| Compound | Symmetry | Theory | Birefringence Δn at long wavelengths |
|---|---|---|---|
| KHPO₃F | P2₁/c | ML-r²SCAN shifted to the HSE06 gap | 0.04 |
| H39C20S16 | P1 | ML-r²SCAN+rVV10 shifted to the HSE06 gap | 0.3 |
| Zr2FePtSb2 | I-42d | ML-r²SCAN shifted to the HSE06 gap | 0.022 |
| CuC₁₀N₂H₆At₄Br₂ | P-1 | ML-r²SCAN+rVV10 shifted to the HSE06 gap | 0.4 |
| SrSnSe₂ | Pmn2₁ | ML-r²SCAN+rVV10 shifted to the HSE06 gap | 0.4 |
| Er(SO3)Cl | Pnma | ML-r²SCAN shifted to the HSE06 gap | 0.09 |
| Cs₂SrV₄O₁₂ | P4/nbm | ML-r²SCAN shifted to the HSE06 gap | 0.05 |
| LaWO₄F | C2/m | ML-r²SCAN shifted to the HSE06 gap + SOC | 0.06 |
| RbK₂BeBr₅ | Immm | ML-r²SCAN+rVV10 shifted to the HSE06 gap | 0.009 |
| Rb₃Cd₂Br₃Cl₄ | Immm | ML-r²SCAN+rVV10 shifted to the HSE06 gap | 0.024 |
| Cs2Cd2Te2Se | C2/m | ML-r²SCAN shifted to the HSE06 gap + SOC | 0.12 |
| Sm3PtGaS7 | P63 | ML-r²SCAN shifted to the HSE06 gap | 0.08 |
| La₃AuSnSe₇ | P6₃ | ML-r²SCAN+rVV10 shifted to the HSE06 gap | 0.05 |
| Cs3Sb2Br6Cl3 | P-3m1 | ML-r²SCAN+rVV10 shifted to the HSE06 gap | 0.012 |
| KTa(AsO₄)₂ | C2/m | ML-r²SCAN shifted to the HSE06 gap | 0.04 |
| K₃Ba₂Li₇F₁₄ | C2/m | ML-r²SCAN shifted to the HSE06 gap | 0.005 |
| Zn₂Al₂O₅ | P6₃/mmc | ML-r²SCAN shifted to the HSE06 gap | 0.016 |
| C₁₆H₈Te₃ | Pmn2₁ | ML-r²SCAN+rVV10 shifted to the HSE06 gap | 0.6 |
| Na6Sr7Pa2PbSe16 | P-1 | ML-r²SCAN+rVV10 shifted to the HSE06 gap | 0.05 |
| LiZr₂FeSb₂O₈ | C2/c | ML-r²SCAN shifted to the HSE06 gap | 0.10 |
| C3H3IO2S2 | P21/c | ML-r²SCAN+rVV10 shifted to the HSE06 gap | 0.4 |
| SrScRhS₄ | P-1 | ML-r²SCAN shifted to the HSE06 gap | 0.3 |
| CuIn₂(P₂O₇)₂ | P-1 | ML-r²SCAN shifted to the HSE06 gap | 0.06 |
| KNaNd₂Mo₄O₁₆ | C2/c | ML-r²SCAN shifted to the HSE06 gap | 0.04 |
| C24H20CdN10S6 | P-1 | ML-r²SCAN+rVV10 shifted to the HSE06 gap | 0.4 |
| Tl2HgBr4 | C2/m | ML-r²SCAN+rVV10 shifted to the HSE06 gap | 0.17 |
| RbBaP | Pnma | ML-r²SCAN+rVV10 shifted to the HSE06 gap | 0.07 |
| CaMg₅Sb₄ | P-3m1 | ML-r²SCAN shifted to the HSE06 gap + SOC | 0.10 |
| C₁₆H₁₆CuI₄O₈ | P-1 | ML-r²SCAN+rVV10 shifted to the HSE06 gap | 0.3 |
| Tl₂CuRhF₆ | P2₁ | ML-r²SCAN shifted to the HSE06 gap | 0.15 |
| C₉H₁₃NO₂S | P2₁ | ML-r²SCAN+rVV10 shifted to the HSE06 gap | 0.12 |
| MgTi₂O₂(PO₄)₂ | Fdd2 | ML-r²SCAN shifted to the HSE06 gap | 0.15 |